# Predictions of a model fitted to DFT for known or invented materials

With ML-RPBE, we obtain for the (101) facet of DyPtGe in Pnma an E_ads(O) from RPBE of -1.1 eV.